* SrLa4Ni2Ge2Ru3 [R-3m]: ML-r²SCAN absorption cross section per unit volume of a small sphere in water from 700 to 1350 nm 4.90 μm²/μm³
* Nb$_{3}$AlC$_{2}$ [P6$_{3}$/mmc]: ML-r²SCAN absorption cross section per unit volume of a small sphere in water from 700 to 1350 nm 3.05 μm²/μm³